Machine-learning estimates for materials that may not exist.

Q: What does ML-r²SCAN+rVV10 give for Cs10S4Se (Pm)?
A: The cohesive energy is 2.72 eV/atom.